Output of a DFT surrogate for known or invented materials (not first-principles results).

Q: What does ML-r2SCAN meta-GGA give for the Hf$_{2}$TiTe$_{2}$(103) surface [No. 139]?
A: The work function is 3.86 eV.

Task: estimate the ML model of a dielectric-dependent hybrid + spin-orbit coupling result for the barium titanate/Sr$_{x}$Pb$_{1-x}$TiO$_{3}$ (x = 0.5) interface grown on SrTiO$_{3}$(001) (remark: this method failed a lab check).
Answer: electron barrier from the first layer into the second 0.14 eV

Q: What does ML-r2SCAN+rVV10 give for a neutral O vacancy in La4Bi2O [I4/mmm] (O-rich)?
A: The formation energy is 6.01 eV.

Q: What does ML-r2SCAN+rVV10 with HSE06 band edges give for hexagonal molybdenum ditelluride (0001) with a cubic LaRu$_{2}$ (100) overlayer (remark: this method failed a lab check)?
A: The electron barrier is 0.40 eV.